monolayer α-In2Se3 (tetrahedral In down) on Sn(100); ML-r2SCAN+rVV10; ideal work of separation (unrelaxed): 0.30 J/m²